SnCa2S [No. 166] by ML-r2SCAN -> estimated band-gap energy 0.00 eV
C6H9N5Pd [P-1] by ML-r²SCAN+rVV10 -> estimated band-gap energy 2.90 eV
Na7Ca7H45Rh8 [No. 217] by ML-r2SCAN -> estimated band-gap energy 2.80 eV
Ir2Bi2S7 [No. 227] by ML-r2SCAN -> estimated band-gap energy 0.00 eV
RhTi3C [No. 63] by ML-r2SCAN -> estimated band-gap energy 0.00 eV
Cu4Gd4Cs2S9 [No. 12] by ML-r2SCAN -> estimated band-gap energy 1.20 eV
AlZnAgSe3 [No. 8] by ML-r²SCANh -> estimated band-gap energy 1.73 eV
Ta2MoCo [P4/mmm] by ML-r2SCAN -> estimated band-gap energy 0.00 eV
BaCa3CdO5 [Immm] by ML-r2SCAN -> estimated band-gap energy 2.67 eV
BaMgAu4Zn2 [R-3m] by ML-PBEsol -> estimated band-gap energy 0.00 eV
PtPdYBa [No. 69] by ML-r2SCAN -> estimated band-gap energy 0.00 eV
SnMg2Y [No. 123] by ML-r2SCAN -> estimated band-gap energy 0.00 eV
Ni3Cr2Zn3SrGe6 [No. 119] by ML-r2SCAN -> estimated band-gap energy 0.00 eV
SnBiO [No. 11] by ML-r2SCAN -> estimated band-gap energy 0.00 eV
Ni5Co3 [No. 65] by ML-r2SCAN -> estimated band-gap energy 0.00 eV
FrHSeO3 [No. 2] by ML-r2SCAN -> estimated band-gap energy 4.71 eV
Mn9AlV3Ga [P1] by ML-PBEsol -> estimated band-gap energy 0.00 eV
Zn3Be3Rb2Se4S3 [No. 2] by ML-r²SCANh -> estimated band-gap energy 3.73 eV
Sc5TeSe4 [No. 71] by ML-PBEsol -> estimated band-gap energy 0.00 eV
BiSn3Nd2Na6Te6 [No. 11] by ML-r2SCAN (remark: 4f levels left out) -> estimated band-gap energy 0.00 eV
Mg2Na2BaF8 [No. 186] by ML-r2SCAN -> estimated band-gap energy 7.59 eV
Cs2K3RbNa6Se6 [P212121] by ML-r²SCAN+rVV10 -> estimated band-gap energy 2.43 eV
AuIrSr2C [No. 123] by ML-r2SCAN -> estimated band-gap energy 0.00 eV
SnSb2 [No. 62] by ML-r²SCAN+rVV10 -> estimated band-gap energy 0.00 eV